Predictions of a model fitted to DFT for possibly hypothetical materials:

[ML-DFT-r2SCAN] monoclinic MnSi4N5 [C2/m, No. 12] (remark: without LO-TO splitting): maximum zone-center phonon frequency (no LO-TO splitting) = 961 cm-1
[ML-r2SCAN and r2SCAN+rVV10] monoclinic Cs2ThMg2Be2Te7 [P2/m, No. 10]: static dielectric constant = 11.3
[ML-r2SCAN+rVV10] SrB2I6 [Pbcm]: electron effective mass m* = 1.39 mₑ
[ML-DFT-HSE06] tetragonal B2AlSb3 [I-4m2, No. 119], (100)-oriented surface, from the bulk band edges: E_vac − E_VBM = 4.75 eV
[ML-r2SCAN+rVV10] WTe5 in bilayer form (remark: this method failed a lab check): work of separation = 0.317 J m⁻²
[ML-DFT-r2SCAN] cubic cobalt [Fm-3m, No. 225], dilute solid solution of platinum: enthalpy of dissolution of the solute from its elemental form = -0.08 eV
[ML-r2SCAN+rVV10] tetragonal Y5RhS4 [I-42d, No. 122]: shear modulus of elasticity = 45.4 GPa
[ML-r2SCAN+rVV10] cubic Li2PtBr6 [Fm-3m, No. 225], (211)-oriented surface, from the bulk band edges: E_vac − E_VBM = 7.04 eV